Neural-network predictions for real and hypothetical materials.

- non-crystalline Se$_{0.64}$Ag$_{0.26}$Li$_{0.06}$Bi$_{0.04}$: ML-r2SCAN+rVV10 (remark: a learned potential made the glass) mean coordination 4.0